Within ML-r2SCAN, a solid solution of indium in nickel at a temperature of 600 K is found to have a free energy of solute segregation to grain boundaries of -0.7 eV.
Within ML-r2SCAN, a solid solution of cobalt in platinum at a temperature of 650 K is found to have a free energy of solute segregation to grain boundaries of 0.0 eV.
Within ML-r2SCAN, N in Cu at 700 K is found to have a free energy of solute segregation to grain boundaries of -0.6 eV.
Hg in Cu at 450 K was studied in ML-r2SCAN, where its free energy of solute segregation to grain boundaries equals -0.5 eV.
Within ML-r2SCAN, a solid solution of boron in cobalt at a temperature of 450 K is found to have a free energy of solute segregation to grain boundaries of -1.5 eV.
a solid solution of technetium in cobalt at a temperature of 900 K was studied in ML-r2SCAN, where its free energy of solute segregation to grain boundaries equals -0.2 eV.
Within ML-r2SCAN, Sb in Ti at 500 K is found to have a free energy of solute segregation to grain boundaries of -0.3 eV.
Os in Pd at 600 K was studied in ML-r2SCAN, where its free energy of solute segregation to grain boundaries equals -0.2 eV.
a solid solution of nitrogen in aluminum at a temperature of 550 K was studied in ML-r2SCAN, where its free energy of solute segregation to grain boundaries equals -0.4 eV.
Within ML-r2SCAN, a solid solution of sulfur in nickel at a temperature of 700 K is found to have a free energy of solute segregation to grain boundaries of -1.2 eV.
a solid solution of gallium in copper at a temperature of 700 K was studied in ML-r2SCAN, where its free energy of solute segregation to grain boundaries equals -0.2 eV.
Within ML-r2SCAN, a solid solution of platinum in titanium at a temperature of 800 K is found to have a free energy of solute segregation to grain boundaries of -0.4 eV.
a solid solution of titanium in tantalum at a temperature of 600 K was studied in ML-r2SCAN, where its free energy of solute segregation to grain boundaries equals -0.4 eV.
Mn in W at 500 K was studied in ML-r2SCAN, where its free energy of solute segregation to grain boundaries equals -0.7 eV.
Within ML-r2SCAN, a solid solution of nickel in titanium at a temperature of 600 K is found to have a free energy of solute segregation to grain boundaries of -0.6 eV.
a solid solution of iridium in molybdenum at a temperature of 700 K was studied in ML-r2SCAN, where its free energy of solute segregation to grain boundaries equals -1.3 eV.
a solid solution of rhodium in aluminum at a temperature of 450 K was studied in ML-r2SCAN, where its free energy of solute segregation to grain boundaries equals -0.5 eV.
Within ML-r2SCAN, a solid solution of lead in palladium at a temperature of 800 K is found to have a free energy of solute segregation to grain boundaries of -0.3 eV.
manganese in hexagonal close-packed cobalt at 400 K was studied in ML-r2SCAN, where its free energy of solute segregation to grain boundaries equals -0.2 eV.
a solid solution of fluorine in copper at a temperature of 700 K was studied in ML-r2SCAN, where its free energy of solute segregation to grain boundaries equals -0.9 eV.
Within ML-r2SCAN, a solid solution of chlorine in aluminum at a temperature of 700 K is found to have a free energy of solute segregation to grain boundaries of -1.4 eV.
Cd in Ti at 650 K was studied in ML-r2SCAN, where its free energy of solute segregation to grain boundaries equals -0.3 eV.
a solid solution of lithium in copper at a temperature of 650 K was studied in ML-r2SCAN, where its free energy of solute segregation to grain boundaries equals -0.2 eV.
In in Cu at 500 K was studied in ML-r2SCAN, where its free energy of solute segregation to grain boundaries equals -0.6 eV.
zirconium in hexagonal close-packed cobalt at 650 K was studied in ML-r2SCAN, where its free energy of solute segregation to grain boundaries equals -0.9 eV.
C in Ir at 400 K was studied in ML-r2SCAN, where its free energy of solute segregation to grain boundaries equals -1.2 eV.
a solid solution of platinum in tungsten at a temperature of 550 K was studied in ML-r2SCAN, where its free energy of solute segregation to grain boundaries equals -1.8 eV.
a solid solution of molybdenum in rhodium at a temperature of 600 K was studied in ML-r2SCAN, where its free energy of solute segregation to grain boundaries equals -0.2 eV.
Within ML-r2SCAN, a solid solution of lithium in palladium at a temperature of 600 K is found to have a free energy of solute segregation to grain boundaries of 0.0 eV.
Within ML-r2SCAN, a solid solution of hydrogen in tungsten at a temperature of 550 K is found to have a free energy of solute segregation to grain boundaries of -1.4 eV.
a solid solution of phosphorus in cobalt at a temperature of 650 K was studied in ML-r2SCAN, where its free energy of solute segregation to grain boundaries equals -0.9 eV.
Within ML-r2SCAN, a solid solution of chlorine in silver at a temperature of 750 K is found to have a free energy of solute segregation to grain boundaries of -0.5 eV.